Output of a DFT surrogate

Calculations on lithium vanadium chloride (Li2VCl4) in C2/c with ML-r2SCAN+U (remark: without LO-TO splitting) yield a highest-frequency Γ mode without LO–TO splitting of 362 cm-1.
With ML-r2SCAN+rVV10, we obtain for iron(II) sulfide (FeS) in C2/m (remark: without LO-TO splitting) a highest-frequency Γ mode without LO–TO splitting of 338 cm-1.
With ML-r2SCAN+U, we obtain for LiCo(TeO3)2 in P3 (remark: without LO-TO splitting) a highest-frequency Γ mode without LO–TO splitting of 776 cm-1.
With ML-r2SCAN+rVV10, we obtain for barium magnesium antimonide (Ba5Mg4Sb6) in Pmmn (remark: without LO-TO splitting) a highest-frequency Γ mode without LO–TO splitting of 272 cm-1.